Surrogate-model predictions

Cmcm CaTi2O4(001) on Pnma GdAlO3(001) was studied in ML-r²SCAN+rVV10 (remark: this method failed a lab check: work of separation), where its ideal work of separation (W_sep) equals 1.89 J/m^2.
Within ML-r²SCAN+rVV10, V(110) on top of fcc Co(100) is found to have an ideal work of separation (W_sep) of 5.98 J/m^2.
Within ML-r²SCAN+rVV10, ScTe(10-10) on top of CaZn2P2(0001) (remark: this method failed a lab check: work of separation) is found to have an ideal work of separation (W_sep) of 0.29 J/m^2.
Within ML-r²SCAN+rVV10, RuAl(110) on top of Nb2C(01−11) (remark: this method has passed no lab check, and failed one on pairs that react) is found to have a separation work of 4.18 J/m^2.